Estimates for ideal, clean interfaces

P63/mmc PdTe(10-10) on P6/mmm YSi2(11-20) by estimated r2SCAN+rVV10 => work of separation 0.76 J/m²
Fm-3m TiN(100) on Pm-3m PaIr3(100) by estimated r2SCAN+rVV10 => work of separation 2.77 J/m²
TlF(001) covered by Rb2TeCl6(111) by estimated r2SCAN+rVV10 => work of separation 0.25 J/m²
film of AgMg(110) on VB(101) (CrB type) by estimated r2SCAN+rVV10 (remark: this method has passed no lab check, and failed one on pairs that react) => work of separation 2.46 J/m²
I41md NbP(001) on Cmcm Pd3Te2(110) by estimated r2SCAN+rVV10 => work of separation 3.56 J/m²
film of V(110) on CaWO4(001) (scheelite type) by estimated r2SCAN+rVV10 (remark: this method failed a lab check: a work of adhesion's change between two substrates) => work of separation 2.21 J/m²
LaCu2(0001) covered by TiSi(001) by estimated r2SCAN+rVV10 => work of separation 2.91 J/m²
CaSc2O4(001) covered by TeO3(10-11) by estimated r2SCAN+rVV10 => work of separation 1.79 J/m²
GaAs(111)A covered by Ti2AlC(0001) by estimated r2SCAN+rVV10 (remark: this method failed a lab check: work of separation) => work of separation 3.06 J/m²
Rb2Se(111) covered by Tm2O2S(0001) by estimated r2SCAN+rVV10 => work of separation 0.25 J/m²
ScNi2(111) covered by WN(0001) by estimated r2SCAN+rVV10 => work of separation 6.1 J/m²
film of Y(0001) on ZrSi2(001) (C49 type) by estimated r2SCAN+rVV10 (remark: this method has passed no lab check, and failed one on pairs that react) => work of separation 2.78 J/m²
Gd3BiO3(001) covered by BaH2(001) by estimated r2SCAN+rVV10 => work of separation 1.51 J/m²
film of Ga(010) on KCl(001) (rock salt type) by estimated r2SCAN+rVV10 (remark: this method failed a lab check: a work of adhesion's change between two substrates) => work of separation 0.27 J/m²
Pd7Se2(001) covered by FePt(001) by estimated r2SCAN+rVV10 => work of separation 3.72 J/m²
Ba2NF(10-14) covered by ScPd3(100) by estimated r2SCAN+rVV10 (remark: this method failed a lab check: work of separation) => work of separation 1.92 J/m²